Machine-learning estimates for materials that may not exist (not first-principles results):

With an ML model of the study of adsorption in HSE06+D4 (starting from r²SCAN+rVV10's structures), we obtain for the (110) surface plane of tetragonal zinc tin arsenide [I-42d] an adsorption energy of hydrogen from HSE06 with the D4 dispersion correction of -0.14 eV.

Calculations on the I-42d AgInS₂(101)/P2/c InTaO₄(010) interface with ML-r²SCAN+rVV10 (remark: this method failed a lab check) yield an ideal work of separation of 0.74 J m-2.

Calculations on Pm-3m YbHg(110) on Cmce Bi2TeO6(010) with ML-r²SCAN+rVV10 with HSE06 band edges (remark: this method failed a lab check) yield a Schottky barrier to the conduction band of 0.22 eV.

Calculations on YGaW2O8 [P-1] (at 300 K) with ML-r2SCAN yield a κL (isotopically pure) of 3.04 W m-1 K-1.